Estimates, from a fitted model

Columns: ML-estimated average volume per atom [Å³]; ML-estimated coefficient of thermal conductivity [W/(m K)]; ML-estimated Debye temperature [K]; ML-estimated melting point [kelvin]
RhOsO4 is 10.60 16.9 490 1691
ScPS2O8 is 13.52 2.91 380 900
YZn3As3 is 21.1 2.93 300 1433
C8H8Zn3Na2O16 is 10.72 1.65 360 632
CsK3PbO4 is 22.0 1.04 200 1019
Zn3(AsS4)2 is 22.1 2.19 270 966
Ba0.2Na1.8SbAu (Cmcm) is 26.9 0.88 180 997
Rb2MnSb2 is 37.7 1.08 150 1001
YbIr0.85Rh0.15 is 19.02 28.2 190 1776
CeIrAl0.9Ge2.1 is 18.88 6.7 280 1618
Yb2Hf4B5H7O14 is 10.96 3.08 400 1396
Li2ZrBr6 is 26.9 0.90 170 793
K3Au3P2 is 26.1 1.18 170 972
Gd5Sm5Al12Rh4Si6 is 19.81 10.1 360 1719
Bi8Sn9S21 (C2/c) is 24.8 0.86 200 997
K3W2Br9 (P6_3/mmc) is 30.6 0.90 130 832
CeGe2O6 is 12.37 6.6 470 1559
Nb4P2C is 14.37 14.7 470 2488
H4CoC5N2BrO2 is 12.77 2.17 260 596
K4ZnSb2 (R-3m) is 42.0 1.24 150 916
CdPH8C6NaO3 is 11.24 1.49 280 503
GdCd3I9 is 38.8 0.497 120 750
GdBMo3O12 is 14.27 2.04 350 1239
Zn4Co3BO10 is 9.98 3.35 470 1531
GaAs2H15C5Cl4 is 13.23 1.44 200 339
Cu3TaTe2S2 is 23.0 2.43 230 1295
ScN2 is 9.99 23.3 720 1901
VP2O5 is 12.99 4.61 400 1065
Ba3O4N5Cl4 is 20.1 1.38 200 738
Cs2Cr2Bi2Se3S4 is 27.9 0.56 180 1145
Rb3FeW4O15 (P2_1/c) is 15.17 1.65 270 1202
LiGaC4H12 is 9.88 2.13 300 327